A fitted model's guesses for real and hypothetical materials:

ML-r²SCAN gives Sr3Sc2O5Cl2 [I4/mmm] a density-of-states mass of conduction electrons of 0.90 m_0.